Surrogate-model predictions

compound, method, work of separation per unit area [J m⁻²]
LiTl(111) grown on PtCoO2(0001), surrogate r2SCAN+rVV10, 3.84
Ni3C(10-14) grown on TaB2(0001), surrogate r2SCAN+rVV10, 4.94
TaSb2(001) grown on V2C(010), surrogate r2SCAN+rVV10, 4.34
Sn(110) grown on V3Si(100), surrogate r2SCAN+rVV10, 2.88